Within an ML model of the study of adsorption in HSE06+D4 (starting from r2SCAN+rVV10's structures), the Y8GaGeIr(11-20) surface (#160) is found to have a HSE06-D4 adsorption energy of CO of -2.99 eV. Within ML-r2SCAN+rVV10, Cs3Na2ThBr9 (P-3m1) is found to have a predicted band-gap energy of 4.20 eV. Within ML-r2SCAN, AlPSe4 (#82) is found to have a me* of 0.74 m0. a-SiO1.8N0.14 was studied in ML-r2SCAN (remark: a learned potential made the glass), where its static dielectric constant ε0 equals 4.09. Within ML-r2SCAN with HSE06's shift, a-P50Te38Ga12 (remark: a learned potential made the glass; this method failed a lab check) is found to have a predicted band gap energy by the Tauc method of 0.65 eV. La3Dy3BN3O6 (P21/c) was studied in ML-r2SCAN, where its me* equals 0.96 m0. single-layer WSSe (Se side down)/In(001) was studied in ML-r2SCAN+rVV10, where its unrelaxed work of separation W_sep equals 0.38 J m-2. a film of cubic MgSe2(100) on monoclinic NbSb2(001), lattice match 4 was studied in ML-r2SCAN+rVV10 (remark: this method failed a lab check), where its separation work equals 1.97 J m-2. Within ML-r2SCAN, a film of Pt7Cu on ZnO(000-1) is found to have an areal energy density of the interface of 1.48 J m-2. The N self-interstitial (N_i) in Ba3NF3 (#11) was studied in ML-HSE06 (remark: further charges may be stable), where its (0/-1) acceptor level above the valence band equals 1.61 eV. CdBaS2 (#11) was studied in ML-HSE06, where its ε_inf equals 5.26. Within ML-r2SCAN+rVV10, a film of cubic AlP(110) on tetragonal FePt(001) (remark: this method failed a lab check) is found to have a separation work of 2.79 J m-2. Within ML-r2SCAN+rVV10, a film of monoclinic Nb6C5(11-1) on fcc Cu(110) (remark: this method failed a lab check) is found to have a separation work of 3.23 J m-2. Within ML-r2SCAN+rVV10, single-layer BiOBr/CoSi2(110) is found to have an unrelaxed work of separation W_sep of 0.29 J m-2. the crystalline Nb3ZrN4–a-ZrO2 interface was studied in ML-r2SCAN (remark: a learned potential made the glass; this method failed a lab check), where its EWF equals 3.58 eV. AcTa6Ti3O2 (P-3m1) was studied in ML-r2SCAN, where its formation energy per atom equals -0.87 eV per atom.